Estimated by a model fitted to DFT

## tetragonal SrTiO3 (I4/mcm), La on Sr's site next to interstitial Fe
ML-predicted HSE results
Eb for neutral pair from neutral constituents (positive if bound): -0.06 eV

## 2H-MoS2 (P63/mmc), C on S's site next to interstitial Cr
surrogate HSE results
Eb for p-type limit, EF = Ev (positive if bound): 1.21 eV

## sphalerite (ZnS), pair made of phosphorus incorporated on the zinc sublattice and interstitial sodium
ML-predicted HSE results
Eb for (P_Zn–Na_i)^{••} from P_Zn^{•} + Na_i^{•} (positive if bound): -0.27 eV

## bixbyite In2O3 (#206), pair made of chlorine incorporated on the oxygen sublattice and yttrium incorporated on the indium sublattice
ML-HSE results
Eb for (Cl_O–Y_In)^{•} from Cl_O^{•} + Y_In^{×} (positive if bound): -0.08 eV

## GaSb (gallium antimonide), pair made of interstitial chlorine and interstitial chlorine
ML-HSE results
Eb for neutral pair from neutral constituents (positive if bound): 0.84 eV

## GaN (gallium nitride), pair made of arsenic incorporated on the nitrogen sublattice and fluorine incorporated on the nitrogen sublattice
surrogate HSE results
Eb for (As_N–F_N)^{×} from As_N^{×} + F_N^{×} (positive if bound): 0.84 eV

## zinc-blende SiGe, pair made of carbon incorporated on the germanium sublattice and phosphorus incorporated on the germanium sublattice, alloy with ordered site occupancy
ML-estimated HSE results
Eb for p-type limit, EF = Ev (positive if bound): -0.13 eV

## baddeleyite-type HfO2, pair made of lutetium incorporated on the hafnium sublattice and interstitial chromium
ML-HSE results
Eb for (Lu_Hf–Cr_i)^{•••} from Lu_Hf′ + Cr_i^{••••} (positive if bound): 1.19 eV

## monoclinic HfZrO4 (hafnium zirconium oxide) (#7), pair made of manganese incorporated on the zirconium sublattice and interstitial hydrogen, alloy with ordered site occupancy
ML-HSE results
Eb for (Mn_Zr–H_i)^{•••} from Mn_Zr^{••} + H_i^{•} (positive if bound): 0.01 eV

## InP (indium phosphide), pair made of silicon incorporated on the indium sublattice and tungsten incorporated on the indium sublattice
ML-predicted HSE results
Eb for p-type limit, EF = Ev (positive if bound): -0.83 eV

## beta-Ga2O3, pair made of interstitial nitrogen and interstitial sodium
ML-estimated HSE results
Eb for Fermi level at the host's own trapped hole's level (positive if bound): -1.32 eV

## 4H-SiC (#186), pair made of fluorine incorporated on the carbon sublattice and ruthenium incorporated on the carbon sublattice
ML-estimated HSE results
Eb for neutral pair from neutral constituents (positive if bound): 1.92 eV